Estimates, from a fitted model

Columns: ML-estimated bandgap [eV]; ML-estimated heat conductivity [W/(cm K)]
Cu0.93Hg2.15Ga0.93Se3.8S0.2 = 0.63 0.0093
CsLuZn0.75Hg0.25S3 = 3.11 0.0085
Cu0.53Ag0.47In5S8 = 1.47 0.0249
BaEu2O4 (#62) = 3.61 0.0260
Cs2WO4 (caesium tungstate) = 5.42 0.0113
GeSrS3 = 3.04 0.0120
Zn0.7Ba0.3Cd5O6 = 2.65 0.0262
CdSiSb2 = 0.99 0.0468